Formula, Space group, Functional, Predicted band gap [eV]
VTiO4, "Pmma, orthorhombic", ML-DFT-HSE06, 2.07
CoPRuO6, "P-31c, trigonal", ML-DFT-HSE06, 1.40
Ce2Ga4Sn2Ge2Se3O21, P21/m, ML-DFT-HSE06, 3.16
Ga2Al3Lu5O15, "Cmcm, orthorhombic", ML-DFT-HSE06, 5.43
ScSeI, Pmmn, ML-DFT-HSE06, 2.17
N15H13FO2, "P-1, triclinic", ML-DFT-HSE06, 3.54
PtMnZn37NiTe40, "Pm, monoclinic", ML-DFT-HSE06, 0.69
P6H16Br2N2Pd, "Cc, monoclinic", ML-DFT-HSE06, 2.69